# Learned estimates of DFT results for materials that may not exist

compound	space group	method	birefringence Δn at long wavelengths
C9H14TaP3O5	P-1	ML-r²SCAN+rVV10 shifted to the HSE06 gap	0.14
B3Fe2Ga2O10	#7	ML-r²SCAN+U shifted to the HSE06 gap	0.11
ScYCs2Te4	#9	ML-r²SCAN+rVV10 shifted to the HSE06 gap	0.14
AcLa2SO8	#10	ML-r²SCAN shifted to the HSE06 gap	0.21
MgP2	P21/c	ML-r²SCAN shifted to the HSE06 gap	0.19
Li2GeBr4	#65	ML-r²SCAN shifted to the HSE06 gap with spin–orbit coupling	0.04
TcCdO4Br	#12	ML-r²SCAN shifted to the HSE06 gap	0.05
C8H24Sn2InP	#2	ML-r²SCAN+rVV10 shifted to the HSE06 gap	0.05
CuLaCaSeS2	#174	ML-r²SCAN shifted to the HSE06 gap	0.08
manganese chloride	#166	ML-r²SCAN+U+rVV10 shifted to the HSE06 gap	0.05
Y2CdSe4	#121	ML-r²SCAN+rVV10 shifted to the HSE06 gap	0.03
SrSe2	#139	ML-r²SCAN+rVV10 shifted to the HSE06 gap	1.0
Cl12H8Cu2N4S3	P2/c	ML-r²SCAN+rVV10 shifted to the HSE06 gap	0.19
UCr2S6	#162	ML-r²SCAN+U shifted to the HSE06 gap	0.4
Ca3Ge2O7	#14	ML-r²SCAN shifted to the HSE06 gap	0.019
Bi3Li4Cs5	#166	ML-r²SCAN+rVV10 shifted to the HSE06 gap	0.08